Learned estimates of DFT results for real and hypothetical materials (not first-principles results)

formula; symmetry; system; theory; remark; result
Y3Hf on SiO2; -; -; ML-r2SCAN; "a learned potential made the glass; this method failed a lab check"; gate electrode EWF 3.22 eV
amorphous Ge25As13S62; -; -; ML-r²SCAN+D3; a learned potential made the glass; formation energy per atom (ΔEf) -0.21 eV/atom
InS (indium monosulfide); R3m, #160; P_{S}, optimal growth conditions for forming the defect; ML-r²SCAN+rVV10 with HSE06 band edges; further charges may be stable; midgap formation energy 1.13 eV
ScIn(AsO4)2; I-4m2; -; ML-r2SCAN; -; electronic part of the relative permittivity (εel) 3.75